ML-r²SCAN predicts that Sr2Mn2P2N (C2/m, monoclinic) has a shear modulus G of 42.4 GPa.

ML-DD-RSH-CAM predicts that Na substituting for Ba in BaCaAuN (Cmcm, orthorhombic) (remark: further charges may be stable) has a (0/-) defect level above the top of the valence band of 0.01 eV.

ML-r2SCAN+rVV10 predicts that non-crystalline 60.2SiO2-13.6Al2O3-26.1CaO (mol%) (remark: a learned potential made the glass) has a density (d) of 2.63 g/cm³.

ML-r2SCAN+rVV10 predicts that Pb (111) bonded to BaWO4 (101) (remark: this method failed a lab check) has a work of interfacial separation per unit area of 0.32 J/m².

ML-r2SCAN+rVV10 with HSE06 band edges gives VN (100)/single-layer BiOI (remark: this method failed a lab check) an electron injection barrier of -0.51 eV.

ML-r2SCAN with HSE06 band edges predicts that the InBi/ZnO (10-10) contact (remark: this method failed a lab check) has an electron injection barrier of 0.02 eV.

ML-r²SCAN gives NdScSb (I4/mmm, tetragonal) an electrical resistivity at 300 K of 57 μΩ cm.

ML-r2SCAN+U+rVV10 gives LaCeBr5 (Cm, monoclinic) a ΔEf of -2.17 eV atom⁻¹.

ML-r2SCAN+rVV10 with HSE06 band edges predicts that C substituting for As in ZnInAsSe (R3m, rhombohedral) (at the allowed chemical potentials that minimize its formation energy) (remark: further charges may be stable) has an E_form (EF at midgap) of 2.19 eV.

ML-r2SCAN+rVV10 predicts that bilayer NbReSe4 (remark: this method failed a lab check) has a separation work of 0.354 J/m².

ML-r2SCAN with hybrid band edges predicts that the single-layer MoTe2/a-Ta0.6Y0.4O2.1 interface (remark: a learned potential made the glass; this method failed a lab check) has a conduction band discontinuity (insulator relative to the semiconductor) of 1.31 eV.

ML-r²SCAN gives a neutral Fe-site vacancy in Mg15Fe (P-6m2, hexagonal) (Fe-rich chemical potentials) a defect formation energy of 0.25 eV.

ML-r²SCAN gives the (001) facet of strontium bromide fluoride (P4/nmm, tetragonal) an ionisation energy of 7.78 eV.

ML-r2SCAN+rVV10 with HSE06 band edges predicts that 1T-TaSe2/single-layer GaTe (remark: this method failed a lab check) has an electron injection barrier of 1.27 eV.

ML-r2SCAN+rVV10 predicts that ZnZrTe2 (Amm2, orthorhombic) has a plasma frequency ωp of 1.40 eV.

ML-r2SCAN+rVV10 gives cubic NiO (100) on a tetragonal BaTiO3 (210) substrate (remark: this method failed a lab check) an interface separation energy of 1.33 J/m².

ML-r²SCAN gives the (30-31) facet of RuCr3 (P6/mmm, hexagonal) a work function Φ of 4.21 eV.

ML-r2SCAN+rVV10 gives NaPb2LaS4 (I4/mmm, tetragonal) an electron effective mass m* of 0.226 m_0.

ML-HSE06 gives Al on Si's site in Si2(CN2)N2 (Aea2) (remark: further charges may be stable) a (0/-) defect level above the top of the valence band of 0.74 eV.

ML-r2SCAN+rVV10 with HSE06 band edges gives Fm-3m CeO2(111) on C2/c Bi2Se3O10(100) a VBO (film − the substrate) of 0.50 eV.

ML-r2SCAN+rVV10 gives Au (001) bonded to ScN (001) (remark: this method failed a lab check) a work of interfacial separation per unit area of 1.43 J/m².

ML-r²SCAN predicts that TaTi2Pd (C2221, orthorhombic) has a compression modulus of 165 GPa.

ML-r2SCAN+rVV10 predicts that Pt3Sn (111)/single-layer InSe has an unrelaxed work of separation W_sep of 0.57 J/m².

ML-GW (G0W0 from r2SCAN) predicts that CaZnBe2(BO3)2F2 (P-3, trigonal) has an estimated bandgap energy of 8.82 eV.